Predictions of a model fitted to DFT for known or invented materials.

compound & space group & method & result \\
\hline
K2CaMgSb2 & P-4m2 & ML-r2SCAN+rVV10 & DFT+SOC formation energy -0.85 eV per atom \\
TiVMoMn & P4mm & ML-DFT (r2SCAN) & molecular-field ordering temperature 2090 K \\
LaCd3As3 & P63/mmc & ML-r2SCAN+rVV10 shifted to the HSE06 gap & Δn at 589 nm 0.28 \\
CaNi3Ti4S12 & Im-3 & ML-r2SCAN+U & θ_CW -52 K \\
CeO2Ge2 & I4/mmm & ML-DFT (r2SCAN) & absorptive part of the interband relative permittivity at 0.5 eV 23.9 \\
Sr2CuIn3 & P3m1 & ML-r2SCAN+rVV10 & magnetization 0.021 T \\
HfTi2N4 & Cmcm & ML-r2SCAN+rVV10 & opaque-surface solar absorptance α_sol 65.0 % \\
TlSr2Fe2F11 & I4/mmm & ML-r2SCAN + SOC & band gap E_g including spin-orbit coupling (r2SCAN) 2.65 eV \\